{"formula": "Na3V2Ga3Ni6F32", "sg": "C2/m", "xc": "ML-r2SCAN+U", "average volume per atom [Å3/atom]": 12.2}
{"formula": "ordered K0.25Na0.75DyTe1.5S0.5", "sg": "P-1", "xc": "ML-r2SCAN+rVV10 and r2SCAN", "averaged LO-phonon energy ELO [meV]": 22.1}